BaLaSbO5 [P-1], T/K = 300
functional: ML-r2SCAN
thermal-conductivity-weighted median phonon lifetime: 7.6 ps